Estimates, from a fitted model

Key facts about RhSc₆Se₂ (#189)
• ML-estimated in-plane lattice constant: 6.30 angstroms
Key facts about Au3Mg4
• ML-estimated volume per atom: 18.70 Å³
Key facts about KI₀.₉₅Cl₀.₀₅
• ML-estimated heat conductivity: 1.6 W/(m K)
Key facts about Ga₀.₈Nd₀.₂Br₃
• ML-estimated formation enthalpy: -1.28 eV/atom